Machine-learning estimates, not calculations

P6̄m2 MoC(112̄0)/P6₃/mmc Na₃P(0001) junction
functional: ML-r2SCAN+rVV10
remark: this method failed a lab check: work of separation
W_sep: 1.35 J m⁻²

P4/mbm Nb₃Si₂(100)/Fm3̄m Pb(110) junction
functional: ML-r2SCAN+rVV10
W_sep: 2.12 J m⁻²

P4₂/mnm RuO₂(100)/P2₁/c Pd₇Se₂(001) junction
functional: ML-r2SCAN+rVV10
W_sep: 1.33 J m⁻²

I4/mcm Ta₂B(001)/P4̄2m AgIn₅Se₈(001) junction
functional: ML-r2SCAN+rVV10
remark: this method failed a lab check: work of separation
W_sep: 2.87 J m⁻²

Ga(010)/ScN(001)
functional: ML-r2SCAN+rVV10
remark: this method failed its lab check
W_sep: 0.92 J m⁻²

C2/m As2Te3(001) on Pnma BaCu2Se2(101)
functional: ML-r2SCAN+rVV10
W_sep: 0.63 J m⁻²

P4/mmm MnIr(110)/Cc Cu₂SnS₃(010) junction
functional: ML-r2SCAN+rVV10
remark: this method failed a lab check: work of separation
W_sep: 2.48 J m⁻²

I41/a AgTcO4(001) on Cmcm MgTi2O5(110)
functional: ML-r2SCAN+rVV10
W_sep: 0.68 J m⁻²